Surrogate-model predictions

According to surrogate hybrid DFT (HSE06), the yttrium-iron pair (YIn–FeIn) in CuAu-type GaInAs2 (ordered alloy phase) (remark: shallow levels aren't counted) has an acceptor ionization energy (0/-) of 0.4 eV.
According to surrogate hybrid DFT (HSE06), the potassium-aluminum pair (K_{i}–Al_{Hf}) in monoclinic hafnium(IV) oxide has a binding energy of the complex (EF at the CBM, isolated defects minus complex) of 0.75 eV.
At the ML-hybrid DFT (HSE06) level, C on N's site next to interstitial Cu in wurtzite GaN in P63mc shows a binding energy of the complex (C_{N} (q = 0) + Cu_{i} (q = +2) → (C_{N}–Cu_{i}) (q = +2), isolated defects minus complex) of 0.81 eV.
At the surrogate hybrid DFT (HSE06) level, the zinc-gallium pair (ZnSi–GaSi) in alpha-quartz silicon(IV) oxide shows a binding energy of the complex (neutral defects, isolated defects minus complex) of 1.29 eV.